ML-r2SCAN+rVV10 predicts that a-Ga20Se68S12 (remark: a learned potential made the glass) has a density of 4.2 g/cc.
ML-r2SCAN+rVV10 predicts that amorphous 39Nb2O5-33Al2O3-28Sc2O3 (mol%) (remark: a learned potential made the glass) has a density of 4.1 g/cc.
ML-r²SCAN gives Fe70P11B9Si10 amorphous alloy (remark: a learned potential made the glass) a density of 6.9 g/cc.
ML-r2SCAN+rVV10 predicts that amorphous Zr59As9Sb7Te25 (remark: a learned potential made the glass) has a density of 6.5 g/cc.
ML-r²SCAN predicts that a-Fe59B41 (remark: a learned potential made the glass) has a density of 6.9 g/cc.
ML-r2SCAN+rVV10 predicts that amorphous Sn62Zn23In15 oxide (remark: a learned potential made the glass) has a density of 6.5 g/cc.
ML-r2SCAN+rVV10 gives a-In22Si78 (remark: a learned potential made the glass) a density of 4.3 g/cc.
ML-r2SCAN+rVV10 predicts that amorphous 90.5Ta2O5-9.5TeO2 (mol%) (remark: a learned potential made the glass) has a density of 7.4 g/cc.
ML-r2SCAN+rVV10 gives amorphous Sb53Ag6Se41 (remark: a learned potential made the glass) a density of 5.8 g/cc.
ML-r2SCAN+rVV10 gives a-Si0.72Sr0.28O0.878N0.561 (remark: a learned potential made the glass) a density of 3.3 g/cc.
ML-r²SCAN predicts that Co73B17Mg10 amorphous alloy (remark: a learned potential made the glass) has a density of 7.4 g/cc.
ML-r2SCAN+rVV10 gives amorphous Fe72P22Al6 oxynitride with 18% N (remark: a learned potential made the glass) a density of 4.3 g/cc.
ML-r2SCAN+rVV10 gives amorphous B59Al32Zr4Ca5 oxynitride with 54% N (remark: a learned potential made the glass) a density of 2.7 g/cc.
ML-r2SCAN+rVV10 gives amorphous 80.4Al2O3-6.5Nb2O5-13.1TiO2 (mol%) (remark: a learned potential made the glass) a density of 3.4 g/cc.
ML-r2SCAN+rVV10 predicts that amorphous 59.9SiO2-16.6P2O5-10.8Y2O3-12.7SrO (mol%) (remark: a learned potential made the glass) has a density of 3.1 g/cc.
ML-r2SCAN+rVV10 predicts that a-Ag23Sb19Si27Se31 (remark: a learned potential made the glass) has a density of 5.5 g/cc.
ML-r2SCAN+rVV10 predicts that amorphous Cr94Mg6 oxide (remark: a learned potential made the glass) has a density of 4.0 g/cc.
ML-r2SCAN+rVV10 gives a-As19Ga14Te67 (remark: a learned potential made the glass) a density of 5.4 g/cc.
ML-r²SCAN gives amorphous Fe60B24Ta11Hf5 (remark: a learned potential made the glass) a density of 9.5 g/cc.
ML-r²SCAN predicts that Co59Hf12Bi15B14 amorphous alloy (remark: a learned potential made the glass) has a density of 10.4 g/cc.
ML-r2SCAN+rVV10 gives amorphous 94Nb2O5-6La2O3 (mol%) (remark: a learned potential made the glass) a density of 4.3 g/cc.
ML-r²SCAN predicts that Ni68Al21B11 amorphous alloy (remark: a learned potential made the glass) has a density of 7.3 g/cc.
ML-r2SCAN+rVV10 predicts that amorphous Ti45Al29Te26 oxide (remark: a learned potential made the glass) has a density of 4.2 g/cc.
ML-r2SCAN+rVV10 predicts that a-Sb31In11Te58 (remark: a learned potential made the glass) has a density of 5.8 g/cc.
ML-r2SCAN+rVV10 predicts that amorphous 56.1ZrO2-26.6Ga2O3-13.7Ta2O5-3.6La2O3 (mol%) (remark: a learned potential made the glass) has a density of 6.0 g/cc.
ML-r2SCAN+rVV10 gives amorphous Ga44Ba26Zn20Sn10 oxide (remark: a learned potential made the glass) a density of 5.4 g/cc.
ML-r2SCAN+rVV10 gives a-Te33S67 (remark: a learned potential made the glass) a density of 3.6 g/cc.
ML-r2SCAN+rVV10 predicts that amorphous 80HfO2-20ZnO (mol%) (remark: a learned potential made the glass) has a density of 9.0 g/cc.
ML-r2SCAN+rVV10 gives amorphous 64.2ZnO-30.5SiO2-5.3Al2O3 (mol%) (remark: a learned potential made the glass) a density of 4.1 g/cc.
ML-r2SCAN+rVV10 gives a-Hf0.35Al0.25La0.22Zr0.18O1.537N0.152 (remark: a learned potential made the glass) a density of 6.7 g/cc.
ML-r2SCAN+rVV10 predicts that amorphous B51Si27Al22 oxide (remark: a learned potential made the glass) has a density of 2.1 g/cc.
ML-r2SCAN+rVV10 gives amorphous 54.9ZnO-17.6In2O3-13.1Ga2O3-14.4ZrO2 (mol%) (remark: a learned potential made the glass) a density of 5.9 g/cc.